ML-r2SCAN+SOC predicts that Na3Ca2PaS6 (space group P-4) has a spin-splitting energy ΔE (CB) of 5.1 meV.